2L-Nb<sub>3</sub>SBr<sub>7</sub>
functional: ML-r2SCAN+rVV10
remark: this method failed a lab check
ideal work of separation: 0.25 J/m^2

Y<sub>2</sub>Ba<sub>3</sub>O<sub>6</sub> in I4/mmm, tetragonal
functional: ML-r2SCAN+rVV10
bulk modulus K: 94 GPa

LuOBr in P4/nmm, tetragonal
functional: ML-r²SCAN
remark: without LO-TO splitting
highest optical phonon frequency at Γ: 568 cm^-1

Ni2NdGe2 in No. 139, neutral germanium-site vacancy, Ge-rich
functional: ML-r²SCAN
defect formation energy: 2.5 eV

(105) CdY<sub>2</sub>Se<sub>4</sub> surface in Imma, orthorhombic
functional: ML-r2SCAN+rVV10
surface energy γ: 0.7 J/m^2

NbAg<sub>3</sub>F<sub>8</sub> in R3m, rhombohedral
functional: ML-r2SCAN+rVV10
predicted VBM–CBM gap: 2.1 eV

InP/AlAs<sub>1−x</sub>P<sub>x</sub> (x = 0.3125) heterostructure, strained to GaAs<sub>0.5625</sub>P<sub>0.4375</sub> (001)
functional: ML-HSE06 with spin–orbit coupling
remark: this method failed a lab check
valence band offset (first layer relative to the second layer): 0.4 eV

WTi<sub>4</sub>C<sub>5</sub> in C2/m, monoclinic
functional: ML-r²SCAN
predicted VBM–CBM gap: 0.0 eV